# Learned estimates of DFT results for known or invented materials

[ML-DFT-PBEsol] cubic indium zinc boride In6Zn2B [Fm-3m]: electronic density of states at the Fermi level N(E_F) = 0.394 per eV per atom
[ML-DFT (r2SCAN)] LiGe3P3 [Pmc21]: Frohlich constant for electrons = 0.303